Estimated by a model fitted to DFT

PbTi3O7(100) with a bismuth oxyselenide (101) overlayer was studied in ML-r²SCAN+rVV10, where its separation work equals 0.54 J/m².